Rough figures, taken from calculations and perturbed at random.

Based on approximate r2SCAN (VASP, unrelaxed, k points: 4), the ΔSBH for electrons for B for Si in plane 2 (site 2, with 1 Ti and 4 Si as neighbours) at a contact of amorphous Ti0.50Si0.50 on Si, sample 26 is estimated at 0.13 eV.
For the complex formed by a Si-for-Zn substitution and a Si-for-Zn substitution in B4 zinc(II) oxide (remark: Si_Zn–Si_Zn(+4) may not be converged), we find the approximate HSE06 hybrid DFT binding energy E$_b$ (neutral defects, > 0 is attractive) to be about -1.7 eV.
The predicted binding energy E$_b$ ((Hf$_{\mathrm{Si}}$–Sn$_{\mathrm{Si}}$)$^{+}$ formed from Hf$_{\mathrm{Si}}^{0}$ + Sn$_{\mathrm{Si}}^{0}$ + h⁺, > 0 is attractive) for the complex formed by a Sn-for-Si substitution and a Hf-for-Si substitution in α-quartz silicon dioxide (P3$_2$21), using approximate HSE06 hybrid DFT, is about 0.39 eV.
Evaluating the E$_{mig}$ within the (0 0 1) plane for Cu interstitial migration in beryllia (BeO) (P6$_3$mc, wurtzite, neutral charge state, unpaired electrons: 1) with approximate HSE06 hybrid DFT gives about 0.47 eV.
The transition level (0/3−) above E$_v$ that approximate r2SCAN meta-GGA assigns to the complex formed by the Sc vacancy and an Al-for-Sc substitution in C-type scandium(III) oxide is 1.14 eV.
Here the activation energy for diffusion for Mn migration by the vacancy mechanism in W (Im-3m, bcc, on W's site, paired with a vacancy of W) is given by approximate r2SCAN meta-GGA as about 5.88 eV.
For a system consisting of Si interstitial migration in lithium metatantalate (LiTaO$_3$) (R3c, rhombohedral, 4+ charge state), the approximate r2SCAN meta-GGA barrier to long-range migration in three dimensions is 3.08 eV.
Estimated vacancy formation energy for diffusion of the Zn$_{\mathrm{W}}$-V$_{\mathrm{W}}$ complex in wolfram (W) (Im$\bar{3}$m, bcc) (approximate r2SCAN meta-GGA): 3.74 eV.
